Machine-learning estimates (not simulated directly).

When Ni(111) on Sn-ended Ti2SnC(0001) (211 MAX structure) is calculated with ML-r²SCAN+rVV10 (remark: this method failed a lab check), the reversible work per unit area to separate the interface into two free surfaces is 3.2 J m-2. When bcc Ta (110)/trigonal Se (10-10) is calculated with ML-r²SCAN+rVV10 with HSE06 band edges (remark: this method failed a lab check), the n-type Schottky barrier is 1.2 eV. We ran ML-HSE06 on In3PTe3 in I4132, cubic and found that its estimated Eg is 0.4 eV. When BeOs3CoB7 in P63mc, hexagonal is calculated with ML-r2SCAN, the electron-phonon resistivity at 300 K is 18 μΩ-cm. When the Mo2LaLiO8 (1 0 0) surface in I-4, tetragonal is calculated with ML-r2SCAN, the surface formation energy is 0.6 J m-2. When O vacancy in La2Ag2O2TeSe in P4mm is calculated with ML-DD-RSH-CAM (remark: further charges may be stable), the (+/0) donor level above the valence band is 1.9 eV. When the Al2Ir2La (1 0 2) surface in I4/mmm, tetragonal is calculated with ML-r2SCAN, the electron work function is 3.6 eV. We ran ML-r²SCAN+rVV10 on WSe2 monolayer/VN (100) and found that its unrelaxed work of separation W_sep is 0.5 J m-2. When amorphous 76HfO2-11.7B2O3-12.3SiO2 (mol%) is calculated with ML-r²SCAN with HSE06's shift (remark: a learned potential made the glass; this method failed a lab check), the estimated Tauc optical gap is 5.7 eV. When the interface of ZnCdS (50% Zn) with Ge, pseudomorphic on GaAs(001) is calculated with ML-HSE06+SOC (remark: this method failed a lab check), the conduction band offset of Ge with respect to Zn0.5Cd0.5S is 0.2 eV. We ran ML-r²SCAN+rVV10 on amorphous Al50Sn36In14 oxide (remark: a learned potential made the glass) and found that its ΔE_form is -2.4 eV atom⁻¹. We ran ML-r2SCAN on Ti4ScB6 in C2/m, monoclinic and found that its ΔHf is -0.9 eV atom⁻¹. We ran ML-r2SCAN on WSr6P2 in P-62m, hexagonal and found that its bulk modulus B is 31 GPa. When Ti8MgO16 in P1, triclinic is calculated with ML-r²SCAN+U, the effective mass of a hole (m*h) is 11 m₀. When AcLa4Be8Al3O20 in Cc is calculated with ML-r2SCAN, the ΔHf is -3.3 eV atom⁻¹. We ran ML-r²SCAN+rVV10 on the (001) surface of MgAl2SiP4 in I-4 and found that its ionization potential is 5.5 eV. We ran ML-r2SCAN on the Mn–Pd antisite pair in Pd4BeMn in Pmmn, orthorhombic (charge: 0) and found that its E_f (close antisite pair) is 0.4 eV. We ran ML-r2SCAN on amorphous B28Y26N24C22 (2.659 g/cm3) (remark: a learned potential made the glass) and found that its εs is 15. When h-BN monolayer/Ti (0001) is calculated with ML-r²SCAN+rVV10 with HSE06 band edges (remark: this method failed a lab check), the n-type Schottky barrier is 1.9 eV. When Zr2Li5F13 in C2/m, monoclinic is calculated with ML-r2SCAN, the effective mass of a hole (m*h) is 12 m₀. When amorphous B56Si23Al21 oxynitride with 32% N is calculated with ML-r²SCAN+rVV10 (remark: a learned potential made the glass), the Young modulus is 86 GPa. We ran ML-r2SCAN on PdPt5 in P-3m1 and found that its ΔHf is 0.0 eV atom⁻¹. We ran ML-r²SCAN+rVV10 on Os (0001) bonded to KMgF3 (110) (cubic perovskite structure) (remark: this method failed a lab check) and found that its reversible work per unit area to separate the interface into two free surfaces is 0.6 J m-2. When Cu3Ba2KO6 in Fmmm, orthorhombic is calculated with ML-HSE06, the estimated Eg is 2.1 eV. When crystalline NiTaN2 on amorphous HfSiO4 with 7 O/nm² between them is calculated with ML-r2SCAN (remark: a learned potential made the glass), the unrelaxed work of separation is 2.3 J m-2. When N on O's site in LuCu4BiO5 in Cmmm (in the growth that favours it most) is calculated with ML-r²SCAN with HSE06 band edges (remark: further charges may be stable), the formation energy (EF = Eg/2) is 3.0 eV. We ran ML-revTPSS on Mg2PPt4Rh2 in P4/mmm, tetragonal and found that its estimated Eg is 0.0 eV. We ran ML-r2SCAN on Fe2GaB2 in Cmmm and found that its αV/3 at room temperature is 10 ppm/°C. When the monoclinic Gd3BiO3 (100)/hexagonal CdS (10-10) interface is calculated with ML-r²SCAN+rVV10 (remark: this method failed a lab check), the work per unit area to separate the interface into two free surfaces is 1.0 J m-2. When amorphous Sb12In6Te82 is calculated with ML-r²SCAN+rVV10 (remark: a learned potential made the glass), the mass density (ρ) is 5.8 g cm⁻³. We ran ML-r²SCAN+rVV10 on the cubic DyH2 (111)/antifluorite Be2C (111) interface (remark: this method failed a lab check) and found that its work per unit area to separate the interface into two free surfaces is 1.0 J m-2. We ran ML-r²SCANh on Cr3Co2TeO10 in P-1 and found that its estimated Eg is 2.3 eV.